# Predictions of a model fitted to DFT for real and hypothetical materials (not simulated directly)

amorphous In21Ge18As6Se55; ML-r2SCAN+rVV10 (remark: a learned potential made the glass); formation energy -0.3 eV/atom
Fm-3m Ag(111) on P63mc AlN(10-10); ML-r2SCAN+rVV10 (remark: this method failed a lab check); work of separation W_sep 1.5 J/m²
Y₂RhCu (P4/mmm); ML-r2SCAN; predicted E_g 0.0 eV
PdGa5 on SiGe(110); ML-r2SCAN; areal energy density of the interface 0.6 J/m²
(11-20)-oriented MoP surface (P-6m2); ML-r2SCAN; WF 4.5 eV
PdGa/β-Ga₂O₃ (100) stack; ML-r2SCAN with HSE06 band edges (remark: this method failed a lab check); electron barrier height 0.6 eV
Tl(0001) on TiSi2(001) (C54 structure); ML-r2SCAN+rVV10 (remark: this method failed a lab check); work of separation W_sep 1.2 J/m²
a-La₀.₅Ti₀.₅O₁.₅N₀.₁₇/Ge heterojunction; ML-r2SCAN with hybrid band edges (remark: a learned potential made the glass; this method failed a lab check); conduction band lineup (insulator measured from the semiconductor) 2.0 eV
V₃Mn₄Ge (Pmmm); ML-r2SCAN; shear modulus G 76 GPa
non-crystalline Mo₀.₆₂B₀.₁₄Co₀.₁₄W₀.₁; ML-r2SCAN (remark: a learned potential made the glass; the modulus is about 15% above a fully relaxed glass's); tensile modulus 198 GPa
TiCoZn (Cmcm); ML-r2SCAN; ω_p 3.9 eV
Ti₂NbCdB₄ (P3m1), neutral niobium vacancy, Nb-rich; ML-r2SCAN; formation enthalpy 4.5 eV
Hf₀.₅₉Zr₀.₂₂Al₀.₁₅Si₀.₀₄O₁.₉₃ glass; ML-r2SCAN+rVV10 (remark: a learned potential made the glass); formation energy -3.6 eV/atom
RbSrGaH₅ (P6₄22); ML-r2SCAN; shear modulus G 14 GPa
Ge in Pd at 750 K; ML-r2SCAN; grain boundary segregation free energy -0.6 eV
CsYSnSe₃ (Cmcm); ML-r2SCAN and r2SCAN+rVV10; static k value 16
C₁₂H₁₃NO₅ (P-1); ML-HSE06 with spin-orbit coupling where it matters, over all directions; electron effective mass m* 6 m_0
(011)-oriented Cu₄MgO₃ surface (Ima2), from the bulk band edges; ML-r2SCAN; ionization potential 4.7 eV
MnW electrode on a-Al₂O₃; ML-r2SCAN (remark: a learned potential made the glass; this method failed a lab check); effective work function 4.1 eV
InSnGaOx glass (In:Sn:Ga = 37:36:27); ML-r2SCAN+rVV10 (remark: a learned potential made the glass); density 6.4 g/cm3
Ca₂₃MnHf₄O₃₂ (Cmmm); ML-r2SCAN; m_h 30 m_0
Cd₈As₃P (C2/m); ML-HSE06; predicted E_g 0.0 eV
SbSe₂ (C2/m), chlorine substituting for selenium, in the growth that favours it most; ML-r2SCAN+rVV10 with HSE06 band edges (remark: further charges may be stable); formation energy ΔE_f with the Fermi level at the center of the bandgap 0.5 eV
(001)-oriented BaMg(TeO₃)₂ surface (P2₁); ML-r2SCAN; ionization potential 5.6 eV
Si₁₁As₄ (C2/m); ML-r2SCANh; formation enthalpy 0.0 eV/atom
Ra₈HfTi₇O₂₄ (I4mm), at 300 K; ML-r2SCAN; monoisotopic lattice thermal conductivity 4 W/(m·K)
(100)-oriented TaCo surface (Fm-3m); ML-r2SCAN; WF 4.3 eV
Sc₆MoAs₂ (P-62m); ML-r2SCAN; predicted E_g 0.0 eV
monolayer ZrNCl on an Ag (110) electrode; ML-r2SCAN+rVV10 with HSE06 band edges (remark: this method failed a lab check); electron barrier height 0.1 eV
BiGeTe₃ (R-3); ML-rev-vdW-DF2; predicted E_g 0.2 eV
(111)-oriented Zr₃TlN surface (Pm-3m); ML-r2SCAN+rVV10; WF 4.3 eV
(0001)-oriented Nb₂GeC surface (P6₃/mmc); an ML model of the study of adsorption in HSE06+D4 (starting from r2SCAN's structures); energy change on hydrogen adsorption using the HSE06 hybrid functional with Grimme's D4 dispersion -1.3 eV